formula  symmetry  method  imaginary part of the relative permittivity at 633 nm
Au12Sn  I4/mmm  ML-r²SCAN  10.8
LiCa3Te4  Pm-3m  ML-r2SCAN+rVV10  0.1
Ba2GeMo4  R3  ML-r2SCAN+U  21.5
tetragonal Sr2LaIn  P4mm, No. 99  ML-r²SCAN  12.3
hexagonal TiAg2In  P6_3/mmc, No. 194  ML-r²SCAN  17.7
Ba3SrLa6Zn2Si6Pt2  P-3m1  ML-r²SCAN  16.4
Sc8As3Ag4Se  R-3m  ML-r²SCAN  10.3
Mg3Rh4Sn  R-3m  ML-r²SCAN  17.5
tetragonal V4In  I4/mmm, No. 139  ML-r²SCAN  26.9
tetragonal TiFePd2  P4/mmm, No. 123  ML-r²SCAN  37.8
hexagonal Ti2CuY  P-62m, No. 189  ML-r²SCAN  20.5
orthorhombic Yb3Sn5  Cmcm, No. 63  ML-r²SCAN  27.8
orthorhombic La2In4Pd2Pt6Rh3  Amm2, No. 38  ML-r²SCAN  22.6
tetragonal Mn2ZnGa  P4/mmm, No. 123  ML-r²SCAN  17.0
orthorhombic CuCoPtGa  Pmm2, No. 25  ML-r²SCAN  20.1
orthorhombic RhPdSn  Pnma, No. 62  ML-r²SCAN  17.7